LuTaO4 [P2/c], (010) surface, from the bulk band edges; ML-r²SCAN; electron affinity χ 3.49 eV
YGe3N5 [P2_12_12_1], (011)-oriented surface, from the bulk band edges; ML-HSE; electron affinity χ 2.20 eV